# Output of a DFT surrogate for known or invented materials

R3c BiFeO3(11-20) on Ia-3 La2O3(110)
functional: ML-r²SCAN+rVV10 with HSE06 band edges
barrier height for holes going from the film to the substrate: 0.28 eV

Li₃N(10-10)/NaMgAs(001) stack, fit 2
functional: ML-r²SCAN+rVV10 with HSE06 band edges
barrier height for holes going from the film to the substrate: 0.04 eV

La₂SiO₅(100)/CuBS₂(101) stack
functional: ML-r²SCAN+rVV10 with HSE06 band edges
barrier height for holes going from the film to the substrate: -1.94 eV

Sr₃GeO(100)/SrZnO₂(101) stack
functional: ML-r²SCAN+rVV10 with HSE06 band edges
barrier height for holes going from the film to the substrate: 3.62 eV

ferroelectric orthorhombic HfO₂(110)/Ga₇Te₁₀(01-12) stack
functional: ML-r²SCAN+rVV10 with HSE06 band edges
barrier height for holes going from the film to the substrate: -3.12 eV

CdSiAs₂(101)/TbCuO₂(11-22) [P6₃/mmc] stack, fit 2
functional: ML-r²SCAN+rVV10 with HSE06 band edges
remark: 4f levels left out
barrier height for holes going from the film to the substrate: 1.12 eV

R-3c Fe2O3(0001) on I4/mmm Ca4P2O(001)
functional: ML-r²SCAN+rVV10 with HSE06 band edges
barrier height for holes going from the film to the substrate: -2.12 eV

P-3m1 PtS2(0001) on Fm-3m Mg2Ge(111)
functional: ML-r²SCAN+rVV10 with HSE06 band edges
barrier height for holes going from the film to the substrate: -0.70 eV